Estimates for ideal, clean interfaces

Zn(0001) on Ga-ended Ti2GaC(0001) (211 MAX structure) was studied in estimated r2SCAN+rVV10 (remark: this method has passed no lab check, and failed one on pairs that react), where its reversible work per unit area to separate the interface into two free surfaces equals 1.72 J/m².

Pm-3m SrTl(111) on Fm-3m TiN(100) was studied in estimated r2SCAN+rVV10, where its work per unit area to separate the interface into two free surfaces equals 1.01 J/m².

Within estimated r2SCAN+rVV10, R-3m KLaTe2(10-14) on Pnma YScO3(001) is found to have a work per unit area to separate the interface into two free surfaces of 0.96 J/m².

cubic Ta3Al2C(110) covered by cubic CoAl(100) was studied in estimated r2SCAN+rVV10, where its work per unit area to separate the interface into two free surfaces equals 5.44 J/m².

Cu(111) on HfO2(001) (baddeleyite structure) was studied in estimated r2SCAN+rVV10 (remark: this method failed a lab check: a work of adhesion's change between two substrates), where its reversible work per unit area to separate the interface into two free surfaces equals 1.07 J/m².

rhombohedral AlF3(11-20) covered by cubic ScAl3(110) was studied in estimated r2SCAN+rVV10 (remark: this method failed a lab check: work of separation), where its work per unit area to separate the interface into two free surfaces equals 0.84 J/m².

Within estimated r2SCAN+rVV10, orthorhombic Ba2ZnSb2(010) covered by orthorhombic HfSi(001) (remark: this method failed a lab check: work of separation) is found to have a work per unit area to separate the interface into two free surfaces of 0.92 J/m².

Within estimated r2SCAN+rVV10, tetragonal BaNb7O9(001) covered by cubic SrTl(110) is found to have a work per unit area to separate the interface into two free surfaces of 1.09 J/m².

Pm-3m FeNi3(111) on P63/mmc Ti(0001) was studied in estimated r2SCAN+rVV10, where its work per unit area to separate the interface into two free surfaces equals 5.38 J/m².

Within estimated r2SCAN+rVV10, Pm-3m TiTc(111) on Fd-3m MgCu2(111) is found to have a work per unit area to separate the interface into two free surfaces of 3.48 J/m².

Within estimated r2SCAN+rVV10, tetragonal K2PdCl4(100) covered by hexagonal Re(10-10) (remark: this method failed a lab check: work of separation) is found to have a work per unit area to separate the interface into two free surfaces of 0.56 J/m².

Within estimated r2SCAN+rVV10, cubic Fe(110) covered by cubic VIr3(100) is found to have a work per unit area to separate the interface into two free surfaces of 5.75 J/m².

Within estimated r2SCAN+rVV10, C2/c BiVO4(010) on Pnma Sr3SiO(010) is found to have a work per unit area to separate the interface into two free surfaces of 1.6 J/m².

cubic ZnS(110) covered by cubic Ar(110) was studied in estimated r2SCAN+rVV10, where its work per unit area to separate the interface into two free surfaces equals 0.17 J/m².

hexagonal NdGa2(0001) covered by hexagonal SrPd5(10-10) was studied in estimated r2SCAN+rVV10, where its work per unit area to separate the interface into two free surfaces equals 3.93 J/m².

Fd-3m SrPd2(110) on Im-3m Nb(110) was studied in estimated r2SCAN+rVV10, where its work per unit area to separate the interface into two free surfaces equals 3.2 J/m².

Within estimated r2SCAN+rVV10, Fm-3m Pd(110) on Fm-3m K2Pt(110) (remark: this method failed a lab check: work of separation) is found to have a work per unit area to separate the interface into two free surfaces of 1.77 J/m².

cubic Co2MnSi(110) covered by tetragonal Ti2N(111) was studied in estimated r2SCAN+rVV10, where its work per unit area to separate the interface into two free surfaces equals 3.93 J/m².

Within estimated r2SCAN+rVV10, rhombohedral NaErS2(10-11) covered by trigonal CaZn2P2(10-11) is found to have a work per unit area to separate the interface into two free surfaces of 0.67 J/m².

Within estimated r2SCAN+rVV10, Pm-3m TmAu(110) on P4/mbm Hf3Si2(100) is found to have a work per unit area to separate the interface into two free surfaces of 2.82 J/m².

Within estimated r2SCAN+rVV10, tetragonal Zr5Te4(110) covered by cubic Ca(110) is found to have a work per unit area to separate the interface into two free surfaces of 1.08 J/m².

orthorhombic ScSi(001) covered by tetragonal Ta2Ni(101) was studied in estimated r2SCAN+rVV10, where its work per unit area to separate the interface into two free surfaces equals 3.58 J/m².

P42/mnm MoO2(100) on P4/mbm YB4(110) was studied in estimated r2SCAN+rVV10, where its work per unit area to separate the interface into two free surfaces equals 2.5 J/m².

cubic NbRh3(111) covered by TaN(11-20) (P-62m) was studied in estimated r2SCAN+rVV10, where its work per unit area to separate the interface into two free surfaces equals 3.11 J/m².

Within estimated r2SCAN+rVV10, tetragonal V8N(100) covered by cubic SmRh(110) is found to have a work per unit area to separate the interface into two free surfaces of 3.76 J/m².

Within estimated r2SCAN+rVV10, tetragonal TmOI(001) covered by tetragonal NbPd3(001) (remark: this method failed a lab check: work of separation) is found to have a work per unit area to separate the interface into two free surfaces of 1.03 J/m².

Within estimated r2SCAN+rVV10, Li(110) on Ta-ended TaB2(0001) (aluminium diboride structure) (remark: this method has passed no lab check, and failed one on pairs that react) is found to have a reversible work per unit area to separate the interface into two free surfaces of 2.42 J/m².

tetragonal BiOBr(001) covered by cubic RbAu(110) was studied in estimated r2SCAN+rVV10, where its work per unit area to separate the interface into two free surfaces equals 0.37 J/m².

rhombohedral Ni3S2(01-12) covered by cubic ScPt(110) was studied in estimated r2SCAN+rVV10, where its work per unit area to separate the interface into two free surfaces equals 2.71 J/m².

P63/mmc TiSe(10-10) on F-43m ZnS(100) was studied in estimated r2SCAN+rVV10 (remark: this method failed a lab check: work of separation), where its work per unit area to separate the interface into two free surfaces equals 1.3 J/m².

P4/mbm V3B2(201) on Pnma SrZrO3(001) was studied in estimated r2SCAN+rVV10 (remark: this method failed a lab check: work of separation), where its work per unit area to separate the interface into two free surfaces equals 2.63 J/m².

Within estimated r2SCAN+rVV10, cubic AlAs(110) covered by cubic PbTe(110) is found to have a work per unit area to separate the interface into two free surfaces of 0.47 J/m².